Estimates, from a fitted model

Columns: ML-estimated volume per atom [Å³]; ML-estimated heat of formation [eV atom⁻¹]
CaAl2As2 = 23.0 -0.82
scandium nickel boride (Sc2NiB2) (Immm) = 12.54 -0.74
C22S4O12 = 14.29 -0.23
potassium magnesium tin fluoride (KMgSn2F11) = 14.48 -3.00
PrHg2Sn2 intermetallic = 25.6 -0.46
AlSi3As9H6O = 19.35 -0.23
Er0.8Sc0.2Mn2Ge2 = 16.84 -0.52
Hf6Ge3H14N2O6 = 11.02 -1.30
RbCu2H2C3Br3O (P21/c) = 20.0 -0.54
Tb2.7ReB0.3O7 = 12.68 -3.20
BaRb2P2O7 (C2/c) = 16.71 -2.83
SiH12N7 = 8.36 -0.34
C8H5VO5 = 10.96 -0.55
Sb0.69Bi0.31OI (Pnma) = 25.0 -0.95
InBrSe = 30.2 -0.82
potassium cobalt zinc oxide (K0.5Co0.15Zn0.85O2) = 15.20 -1.33
Yb3V4AsO16 = 12.73 -2.87
tantalum zinc cobalt oxide (Ta2ZnCoO7) = 11.37 -2.53
PrTi2 intermetallic = 22.7 -0.01
GdH7N2O8S = 9.65 -1.43
H4C5HfBrO2 = 13.62 -0.65
C8H8Pb3Na2O16 = 11.55 -1.10
H5S2PtN2C6 (P-1) = 13.02 0.07
Ba6Cu9RhSe12Br9 = 26.4 -1.14